interface between WGe2 and AlGaAs2(110) | ML-DFT (r2SCAN) | interfacial energy γ 1.3 J/m^2
interface between VGe2 and GaSb(100) | ML-DFT (r2SCAN) | interfacial energy γ 1.1 J/m^2
interface between NiSi and AlGaAs2(001) | ML-DFT (r2SCAN) | interfacial energy γ 1.4 J/m^2
Nb5Si3 on c-BN(001) | ML-DFT (r2SCAN) | interfacial energy γ 4.3 J/m^2
interface between AuPb2 and GaN(10-10) | ML-DFT (r2SCAN) | interfacial energy γ 1.5 J/m^2
PtGe2 on ZnO(0001) | ML-DFT (r2SCAN) | interfacial energy γ 1.1 J/m^2
interface between ErS and Ga2AsP(110) | ML-DFT (r2SCAN) | interfacial energy γ 0.3 J/m^2
Ti3Pt5 on GaN(0001) | ML-DFT (r2SCAN) | interfacial energy γ 1.4 J/m^2
TiSe on AlSb(001) | ML-DFT (r2SCAN) | interfacial energy γ 0.7 J/m^2
interface between HfC and GaAs(110) | ML-DFT (r2SCAN) | interfacial energy γ 0.7 J/m^2
interface between ZrAl3 and H-terminated diamond(100) | ML-DFT (r2SCAN) | interfacial energy γ 1.8 J/m^2
interface between W5Si3 and GaAs(100) | ML-DFT (r2SCAN) | interfacial energy γ 1.6 J/m^2
interface between Nb3Pb and AlGaN2(10-10) | ML-DFT (r2SCAN) | interfacial energy γ 1.1 J/m^2
interface between HfN and AlAs(110) | ML-DFT (r2SCAN) | interfacial energy γ 1.4 J/m^2
PdPb2 on GaSb(110) | ML-DFT (r2SCAN) | interfacial energy γ 0.5 J/m^2
interface between W and ZnSe(110) | ML-DFT (r2SCAN) | interfacial energy γ 2.1 J/m^2
interface between AuAl2 and Ge(111) | ML-DFT (r2SCAN) | interfacial energy γ 0.8 J/m^2
interface between ZrNi2Si2 and diamond(111) | ML-DFT (r2SCAN) | interfacial energy γ 3.2 J/m^2
interface between TaPd3 and GaP(100) | ML-DFT (r2SCAN) | interfacial energy γ 0.7 J/m^2
interface between CoSn2 and ZnO(10-10) | ML-DFT (r2SCAN) | interfacial energy γ 0.8 J/m^2
RhSn2 on SiGe(001) | ML-DFT (r2SCAN) | interfacial energy γ 0.7 J/m^2
TaPd3 on CdTe(001) | ML-DFT (r2SCAN) | interfacial energy γ 0.7 J/m^2
interface between ScNiSi and AlN(000-1) | ML-DFT (r2SCAN) | interfacial energy γ 1.9 J/m^2
interface between Co2P and AlP(110) | ML-DFT (r2SCAN) | interfacial energy γ 1.3 J/m^2